# Predictions of a model fitted to DFT for possibly hypothetical materials (not calculations)

When the point defect V_Sb⁰ in CdAlSbTe in Pmn2₁, No. 31 (Sb-rich growth conditions) is calculated with ML-r²SCAN+rVV10, the formation energy is 3.39 eV.

We ran ML-r²SCAN+rVV10 on Pm-3m LaMg(110) on P63/mmc BaAgP(10-12), fit 4 (remark: this method failed a lab check) and found that its ideal work of separation is 1.46 J/m^2.